| Crystal | Space group | Functional | Static dielectric constant |
|---|---|---|---|
| Zn4SeS3 | Pmn21 | ML-HSEsol | 8.4 |
| GaKLi3Mg4P5 | No. 2 | ML-r²SCAN and r²SCAN+rVV10 | 12.7 |
| CsF6HgV | No. 102 | ML-PBEsol+U | 8.5 |
| CrNd3O6S3W | No. 176 | ML-r²SCAN and HSE06 | 18.8 |
| O4SrU | No. 88 | ML-r²SCANh | 14.2 |
| Cl2Mg2O2 | No. 164 | ML-DFT-r2SCAN | 5.46 |
| Cr4O12Sb3Tb | No. 204 | ML-r²SCAN+U and HSE06 | 24.5 |
| B3Ca4GdO10 | No. 8 | ML-DFT-r2SCAN | 10.7 |
| CaO6PtTe | No. 149 | ML-DFT-HSE06 | 8.8 |
| CrNaSe4Ti | No. 8 | ML-r²SCAN and PBEsol+U | 40.6 |
| NdHO | P4/nmm | ML-DFT-r2SCAN | 14.5 |
| Lu2O7RhSb | No. 2 | ML-DFT-r2SCAN | 16.5 |
| Ag7Al6LaO14 | No. 4 | ML-DFT-HSE06 | 9.3 |
| CdHfO8P2 | No. 12 | ML-DFT-r2SCAN | 12.4 |
| Ac3LaSn6Te3O9 | C2/m | ML-r²SCAN+rVV10 | 32.4 |
| GdO9SeU2 | No. 156 | ML-r²SCAN+D4 | 17.1 |
| LaMnO6Sb | No. 33 | ML-DFT-r2SCAN | 16.8 |
| GaSbSe3 | Cmc21 | ML-r²SCAN and r²SCAN+rVV10 | 21.4 |
| YCuSn2O8 | P2/c | ML-DFT-r2SCAN | 18.5 |
| ilmenite-type CaO3Sn | - | ML-DFT-r2SCAN | 10.1 |
| GeLi2O3 | No. 15 | ML-DFT-HSE06 | 15.5 |
| F13PbRa3Sb | No. 1 | ML-r²SCAN and r²SCAN+rVV10 | 12.3 |
| Se4SrY2 | No. 62 | ML-r²SCAN and r²SCAN+rVV10 | 15.1 |
| La3O7Ta | No. 2 | ML-DFT-r2SCAN | 33.3 |
| dehydrated K-natrolite (Al2K2O10Si3) | - | ML-DFT-HSE06 | 6.9 |
| ordered ZnTe0.5Se0.5 | No. 115 | ML-r²SCAN and r²SCAN+rVV10 | 10.0 |
| C4H4CsF4P2NbTe | No. 64 | ML-r²SCAN and r²SCAN+rVV10 | 5.31 |
| As12Ca14Ge3 | No. 146 | ML-r²SCAN and r²SCAN+rVV10 | 19.6 |
| AsGeK | No. 186 | ML-r²SCAN and r²SCAN+rVV10 | 11.0 |
| Ba2Sb2Te5 | P21/c | ML-r²SCANh | 24.0 |
| Ag47S24Tl | No. 10 | ML-DFT-r2SCAN | 15.8 |
| Y2OS2 | P21/c | ML-DFT-r2SCAN | 16.3 |